Estimated by a model fitted to DFT

With ML-predicted r²SCAN+rVV10, we obtain for the tetragonal NbP(101)/hexagonal NbSe₂(0001) interface a work of separation of 1.17 J m⁻².

With ML-predicted r²SCAN+rVV10, we obtain for Au(111) on top of BaF₂(110) (remark: this method failed a lab check: a work of adhesion's change between two substrates) a work of separation of 0.39 J m⁻².

Calculations on the cubic Ir(100)/rhombohedral CuRhO₂(011̄2) interface with ML-predicted r²SCAN+rVV10 (remark: this method failed a lab check: work of separation) yield a work of separation of 3.1 J m⁻².

Calculations on the hexagonal AlTi₄N₃(0001)/cubic ZrC(100) interface with ML-predicted r²SCAN+rVV10 yield a work of separation of 3.73 J m⁻².

Calculations on P63/mmc Mg(0001) on Fm-3m Pt(111) with ML-predicted r²SCAN+rVV10 yield a work of separation of 3.78 J m⁻².

Calculations on the hexagonal PdTe(0001)/orthorhombic TlAgTe(001) interface with ML-predicted r²SCAN+rVV10 (remark: this method failed a lab check: work of separation) yield a work of separation of 1.07 J m⁻².

Calculations on Ga(010) on top of ThO₂(111) with ML-predicted r²SCAN+rVV10 (remark: this method failed a lab check: a work of adhesion's change between two substrates) yield a work of separation of 0.76 J m⁻².

Calculations on the tetragonal VNi₃(101)/cubic InAs(110) interface with ML-predicted r²SCAN+rVV10 (remark: this method failed a lab check: work of separation) yield a work of separation of 3.13 J m⁻².

With ML-predicted r²SCAN+rVV10, we obtain for the cubic PrMg₂(110)/cubic Na(110) interface a work of separation of 0.91 J m⁻².

With ML-predicted r²SCAN+rVV10, we obtain for the monoclinic HfTe₃(001)/rhombohedral PtCoO₂(112̄0) interface a work of separation of 1.12 J m⁻².

With ML-predicted r²SCAN+rVV10, we obtain for the cubic Na(110)/monoclinic Ni₃Sn₄(201̄) interface a work of separation of 1.28 J m⁻².

With ML-predicted r²SCAN+rVV10, we obtain for the cubic LiGa(111)/tetragonal FeNi(100) interface a work of separation of 2.43 J m⁻².

Calculations on the orthorhombic Ir₂Si(001)/orthorhombic MoGe₂(100) interface with ML-predicted r²SCAN+rVV10 yield a work of separation of 3.03 J m⁻².

With ML-predicted r²SCAN+rVV10, we obtain for the orthorhombic Ni₂Si(100)/monoclinic NbTe₂(101̄) interface a work of separation of 1.68 J m⁻².

With ML-predicted r²SCAN+rVV10, we obtain for the tetragonal PbBrF(001)/cubic InSb(100) interface a work of separation of 0.22 J m⁻².

Calculations on the cubic Ir(100)/tetragonal Mo₂B(001) interface with ML-predicted r²SCAN+rVV10 yield a work of separation of 7.02 J m⁻².

With ML-predicted r²SCAN+rVV10, we obtain for the cubic ZrW₂(110)/cubic GaSb(110) interface (remark: this method failed a lab check: work of separation) a work of separation of 2.93 J m⁻².

Calculations on Fm-3m Ir(111) on Pm-3m LaSn3(111) with ML-predicted r²SCAN+rVV10 yield a work of separation of 3.33 J m⁻².

With ML-predicted r²SCAN+rVV10, we obtain for the cubic CdS(110)/tetragonal CuAlTe₂(110) interface a work of separation of 1.13 J m⁻².

Calculations on Pbam Bi2Al4O9(010) on P21/c LaTaO4(001) with ML-predicted r²SCAN+rVV10 yield a work of separation of 0.96 J m⁻².

With ML-predicted r²SCAN+rVV10, we obtain for the orthorhombic V₃B₄(001)/tetragonal HgI₂(001) interface (remark: this method failed a lab check: work of separation) a work of separation of 1.54 J m⁻².

With ML-predicted r²SCAN+rVV10, we obtain for P212121 BaSiO3(001) on Pmc21 InGaN2(010) [wurtzite (10-10)] a work of separation of 1.5 J m⁻².

With ML-predicted r²SCAN+rVV10, we obtain for the cubic Ni(100)/orthorhombic CsCuO(010) interface (remark: this method failed a lab check: work of separation) a work of separation of 0.58 J m⁻².

With ML-predicted r²SCAN+rVV10, we obtain for the cubic V(100)/rhombohedral Ti₂O₃(112̄0) interface a work of separation of 3.29 J m⁻².